Surrogate-model predictions

compound; method; remark; result
tetragonal ZrSiS (001) with a tetragonal Mo5Ge3 (100) overlayer; ML-predicted r²SCAN+rVV10; -; work of interfacial separation 1.3 J/m²
cubic HfRu (111) with a cubic NiAl (110) overlayer; ML-predicted r²SCAN+rVV10; -; work of interfacial separation 4.1 J/m²
B2 VTc (100) with a hexagonal Zn (0001) overlayer; ML-predicted r²SCAN+rVV10; -; work of interfacial separation 3.5 J/m²
P63/mmc Ta2GaC(0001) on P4/mbm Hf3Ge2(111); ML-predicted r²SCAN+rVV10; -; work of interfacial separation 4.1 J/m²
orthorhombic Ag3Sn (001) with a hexagonal ZrB2 (10-11) overlayer; ML-predicted r²SCAN+rVV10; -; work of interfacial separation 2 J/m²
bcc W (111) with a rock-salt PaN (111) overlayer; ML-predicted r²SCAN+rVV10; -; work of interfacial separation 4.1 J/m²
PbO (001) covered by Zr (0001); ML-predicted r²SCAN+rVV10; this method failed a lab check: a work of adhesion's change between two substrates; work of separation (WoS) 0.9 J/m²
trigonal SrSb2O6 (10-11) with a trigonal Nd2O2S (0001) overlayer; ML-predicted r²SCAN+rVV10; -; work of interfacial separation 1.5 J/m²